Estimated by a model fitted to DFT

Within ML-estimated r2SCAN+rVV10, a Zr (10-10)/Hf (0001) stack is found to have a work of separation of 3.61 J/m².
a BaZrO3 (100)/Ge (100) stack was studied in ML-estimated r2SCAN+rVV10, where its work of separation equals 1.47 J/m².
a HoN (100)/CaSO4 (010) stack was studied in ML-estimated r2SCAN+rVV10, where its work of separation equals 0.65 J/m².
Within ML-estimated r2SCAN+rVV10, the Ce (111)/sinoite-type Si2N2O (110) interface (remark: this method failed its lab check) is found to have a work of separation of 2.62 J/m².
Within ML-estimated r2SCAN+rVV10, a ZnCN2 (100)/Pb2ZrTiO6 (100) [perovskite (110)] stack is found to have a work of separation of 1.03 J/m².
Within ML-estimated r2SCAN+rVV10, a LaPt2 (111)/Ag (100) stack is found to have a work of separation of 2.21 J/m².
a GeS (100)/CaTiSiO5 (100) stack was studied in ML-estimated r2SCAN+rVV10, where its work of separation equals 0.47 J/m².
Within ML-estimated r2SCAN+rVV10, a CeO2 (111)/K2Te (111) stack is found to have a work of separation of 0.28 J/m².
Im-3m W(110) on Pm-3m NdCd(100) was studied in ML-estimated r2SCAN+rVV10, where its work of separation equals 3.27 J/m².
a cubic La (111)/LaGa2 (0001) stack was studied in ML-estimated r2SCAN+rVV10, where its work of separation equals 2.71 J/m².
Within ML-estimated r2SCAN+rVV10, R-3m B6P(01-12) on P63/mmc LiO(0001) is found to have a work of separation of 1.38 J/m².
Within ML-estimated r2SCAN+rVV10, a Ca2V2O7 (001)/LaOF (100) stack is found to have a work of separation of 0.92 J/m².
Pmmn CuTe(001) on I41/amd Mo2N(100) was studied in ML-estimated r2SCAN+rVV10, where its work of separation equals 1.27 J/m².
Within ML-estimated r2SCAN+rVV10, Fm-3m LaH2(111) on P63/mcm Ta5N6(0001) is found to have a work of separation of 1.55 J/m².
a LaS (100)/Cu2ZnSiTe4 (001) stack was studied in ML-estimated r2SCAN+rVV10 (remark: this method failed a lab check: work of separation), where its work of separation equals 1.08 J/m².
Within ML-estimated r2SCAN+rVV10, the La (001)/FeB-type TiSi (001) interface (remark: this method has passed no lab check, and failed one on pairs that react) is found to have a work of separation of 2.32 J/m².
Within ML-estimated r2SCAN+rVV10, a Pt3Si (11-1)/ilmenite-type CaSnO3 (0001) stack (remark: this method failed a lab check: work of separation) is found to have a work of separation of 1.11 J/m².
a monoclinic MoO2 (100)/hexagonal MoS2 (0001) stack was studied in ML-estimated r2SCAN+rVV10 (remark: this method failed a lab check: work of separation), where its work of separation equals 0.57 J/m².
Within ML-estimated r2SCAN+rVV10, an InAs (111)A/InGaN2 (010) [wurtzite (10-10)] stack is found to have a work of separation of 1.32 J/m².
a Sr3Ti2O7 (001)/BaZnOS (010) stack was studied in ML-estimated r2SCAN+rVV10, where its work of separation equals 0.38 J/m².
I4/mmm WSi2(101) on Fm-3m Ir(111) was studied in ML-estimated r2SCAN+rVV10, where its work of separation equals 4.67 J/m².
Within ML-estimated r2SCAN+rVV10, a NbAs (001)/Ta2B (101) stack is found to have a work of separation of 4.47 J/m².
Within ML-estimated r2SCAN+rVV10, a ScPO4 (110)/MgO (100) stack is found to have a work of separation of 0.76 J/m².
an Ir (111)/cubic GeTe (111) stack was studied in ML-estimated r2SCAN+rVV10 (remark: this method failed a lab check: work of separation), where its work of separation equals 2.09 J/m².
P-1 HfZrO4(001) [baddeleyite (001)] on Fd-3m Y2Ti2O7(100) was studied in ML-estimated r2SCAN+rVV10, where its work of separation equals 2.06 J/m².
Within ML-estimated r2SCAN+rVV10, a SrSnO3 (010)/Au2O3 (110) stack is found to have a work of separation of 2.52 J/m².
Within ML-estimated r2SCAN+rVV10, a NiMnSb (100)/Ti8C5 (01-12) stack is found to have a work of separation of 3.33 J/m².
Within ML-estimated r2SCAN+rVV10, a BeTe (100)/cubic GeTe (100) stack is found to have a work of separation of 0.44 J/m².
Within ML-estimated r2SCAN+rVV10, a ZrSi2 (021)/Sr (0001) stack is found to have a work of separation of 1.94 J/m².
Within ML-estimated r2SCAN+rVV10, a KErTe2 (10-14)/Ca3SnO (110) stack is found to have a work of separation of 0.76 J/m².
Within ML-estimated r2SCAN+rVV10, P-6m2 WC(10-11) on Fm-3m Ir(100) is found to have a work of separation of 6.05 J/m².
a Pb (100)/Ru2B3 (10-11) stack was studied in ML-estimated r2SCAN+rVV10, where its work of separation equals 1.85 J/m².